To the reader: each result here is what a machine-learned model estimates the named functional would give, not a calculation or measurement. Some random noise has been added.

If you need the work of separation for an interface holding S at a dose of 8.3e14 cm^-2 between Mo(110) and LaOCl(001) (remark: this method failed a lab check: a work of adhesion's change between two substrates), ML-r2SCAN+rVV10 gives 0.4 J/m².
For the Mo(110)-on-La2SiO5(100) interface carrying a sheet density of 1.2e15 Cl atoms per cm² (remark: this method failed a lab check: a work of adhesion's change between two substrates), the relaxed work of adhesion expected from ML-r2SCAN+rVV10 is 0.6 J/m².
Using ML-DFT-r2SCAN, we find that the relaxed adhesion energy (work per area to split the interface, minimized over which surface keeps the impurity) for VC(110) coated with RuAl(110), with 2.8e14 atoms/cm² of Cl at the boundary (remark: not checked against measurements) is 1.7 J/m².
Within ML-DFT-r2SCAN, the relaxed adhesion energy (work per area to split the interface, minimized over which surface keeps the impurity) for the Nb(110)-on-B-terminated Ta2B(001) interface carrying 0.56 ML of O (remark: not checked against measurements) comes to 2.33 J/m².
Evaluating the film-substrate work of separation (including relaxation, with the impurity remaining on the surface where it is more stable) for the Co(0001)/Ta3N5(011) stack with H at an areal density of 10.7 nm^-2 between the layers (remark: not checked against measurements) with ML-DFT-r2SCAN gives 1.16 J/m².
Based on ML-r2SCAN+rVV10, the relaxed work of separation for Au(111) on LaScO3(001) with S at a coverage of 1/4 ML where the two meet (remark: this method failed a lab check: a work of adhesion's change between two substrates) is estimated at 0.7 J/m².
If ML-r2SCAN+rVV10 is used for MgB2(10-11) covered first with 0.50 ML of S and then with Cu(111) (remark: this method has passed no lab check, and failed one on pairs that react), the resulting work of separation is 1.51 J/m².
The entry for the Pd(111)/La2O3(0001) interface with an amount of Cl equivalent to 2/3 ML (remark: this method failed a lab check: a work of adhesion's change between two substrates) records the ML-r2SCAN+rVV10 interfacial work of separation (both surfaces relaxed, impurity retained by the one that binds it more strongly) as about 1.3 J/m².
Note that the ML-DFT-r2SCAN relaxed work of separation (impurity left on the energetically preferred surface) for an overlayer of Ag(001) on SnO2(101) with 4.9 atoms of F per square nanometre at the buried interface (remark: not checked against measurements) is about 1.5 J/m².
The film-substrate work of separation (including relaxation, with the impurity remaining on the surface where it is more stable) obtained with ML-r2SCAN+rVV10 for Ca(001) on ReB2(11-20) with 12.5 atoms/nm² of C where the two meet (remark: this method has passed no lab check, and failed one on pairs that react) is about 2.33 J/m².
With ML-DFT-r2SCAN, the work of separation after relaxation for Sb(0001)/Si-terminated W5Si3(110) with 11.2 atoms/nm² of N between film and substrate (remark: not checked against measurements) is 0.1 J/m².
For a system consisting of an overlayer of Cu(001) on Sr-terminated SrMoO3(001) with B at a coverage of 0.15 ML at the buried interface (remark: not checked against measurements), the ML-DFT-r2SCAN separation energy per unit area (after relaxation, impurity kept on the side that minimizes the energy) is 1.61 J/m².
